Task: estimate the ML-r2SCAN meta-GGA result for Mg6SnO8 (Fm-3m).
Answer: vibrational free energy (298 K) 53 meV/atom

Q: What does ML-r2SCAN+rVV10 give for K9Rb3Cd4Cl20 (I4/mcm)?
A: The vibrational free energy (298 K) is -52 meV/atom.

Task: estimate the ML-r2SCAN+U result for Cs23 O35 Ti12 (Cm).
Answer: vibrational free energy (298 K) -8 meV/atom

Task: estimate the ML-r2SCAN+rVV10 result for Cs1 Nd1 S2 (R-3m).
Answer: vibrational free energy (298 K) -38 meV/atom

Task: estimate the ML-r2SCAN meta-GGA result for SnGe2Si (I-42d).
Answer: vibrational free energy (298 K) -11 meV/atom

Task: estimate the ML-r2SCAN meta-GGA result for Ba2 Cu3 F2 O4 (I4/mmm).
Answer: vibrational free energy (298 K) 1 meV/atom

Q: What does ML-r2SCAN+U give for F6 Zn1 Zr1 (R-3)?
A: The vibrational free energy (298 K) is 8 meV/atom.

Q: What does ML-r2SCAN meta-GGA give for C7 Ge24 N1 (Cc)?
A: The vibrational free energy (298 K) is 18 meV/atom.

Q: What does ML-r2SCAN+rVV10 give for Sr2ZnSb2 (Cmc21)?
A: The vibrational free energy (298 K) is -56 meV/atom.

Task: estimate the ML-r2SCAN meta-GGA result for Cl2 Yb1 (Pbca).
Answer: vibrational free energy (298 K) -41 meV/atom

Q: What does ML-r2SCAN meta-GGA give for K1 O12 P4 Sm1 (C2/c)?
A: The vibrational free energy (298 K) is 68 meV/atom.

Task: estimate the ML-r2SCAN+rVV10 result for Ba1 In1 Li1 Se3 (P2₁/m).
Answer: vibrational free energy (298 K) -38 meV/atom

Q: What does ML-r2SCAN meta-GGA give for Ca2 Cu1 F8 (C2/m)?
A: The vibrational free energy (298 K) is 16 meV/atom.

Q: What does ML-r2SCAN meta-GGA give for La1 P2 Pd2 (I4/mmm)?
A: The vibrational free energy (298 K) is -30 meV/atom.

Task: estimate the ML-r2SCAN meta-GGA result for Cu1 Mg6 Si1 (Amm2).
Answer: vibrational free energy (298 K) -10 meV/atom

Task: estimate the ML-r2SCAN+U result for Ca11 Fe2 O14 (P-3m1).
Answer: vibrational free energy (298 K) 32 meV/atom

Task: estimate the ML-r2SCAN+rVV10 result for Ga2 Na1 Te4 Tl1 (P4/mcc).
Answer: vibrational free energy (298 K) -67 meV/atom

Task: estimate the ML-r2SCAN meta-GGA result for O6 Os1 Pb1 Pt1 (P1).
Answer: vibrational free energy (298 K) 33 meV/atom

Task: estimate the ML-r2SCAN meta-GGA result for Al3 B1 Be2 S8 (P1).
Answer: vibrational free energy (298 K) 38 meV/atom

Q: What does ML-r2SCAN meta-GGA give for C5 K3 Pd1 (Pna2₁)?
A: The vibrational free energy (298 K) is 24 meV/atom.

Task: estimate the ML-r2SCAN meta-GGA result for Cs2 Hf1 Se3 (C2/m).
Answer: vibrational free energy (298 K) -69 meV/atom

Task: estimate the ML-r2SCAN meta-GGA result for C1 Mo2 (P-3m1).
Answer: vibrational free energy (298 K) 31 meV/atom

Task: estimate the ML-r2SCAN+U result for Ti3Nb3Cu11O22 (P21/c).
Answer: vibrational free energy (298 K) 30 meV/atom

Task: estimate the ML-r2SCAN meta-GGA result for As1 Ga2 La4 N5 (C2/c).
Answer: vibrational free energy (298 K) 7 meV/atom

Task: estimate the ML-r2SCAN meta-GGA result for Ga2 Ge2 In1 Sb4 Sn3 (Pmmn).
Answer: vibrational free energy (298 K) -53 meV/atom

Q: What does ML-r2SCAN meta-GGA give for Bi1 Cl2 F15 In4 Tl2 (C2/m)?
A: The vibrational free energy (298 K) is -12 meV/atom.

Task: estimate the ML-r2SCAN meta-GGA result for Hg1 Ho2 O4 (C2/m).
Answer: vibrational free energy (298 K) 16 meV/atom

Q: What does ML-r2SCAN meta-GGA give for SrBe2Si2O7 (Pmn21)?
A: The vibrational free energy (298 K) is 81 meV/atom.

Q: What does ML-r2SCAN+rVV10 give for Br1 Cs1 (Pm-3m)?
A: The vibrational free energy (298 K) is -91 meV/atom.

Q: What does ML-r2SCAN+rVV10 give for Au1 In2 Ni1 Y1 (P6₃/mmc)?
A: The vibrational free energy (298 K) is -51 meV/atom.

Q: What does ML-r2SCAN+rVV10 give for Sc2 Se3 Te3 Y2 (R3)?
A: The vibrational free energy (298 K) is -42 meV/atom.

Task: estimate the ML-r2SCAN+rVV10 result for Ge1 La2 Te4 (Fd-3m).
Answer: vibrational free energy (298 K) -71 meV/atom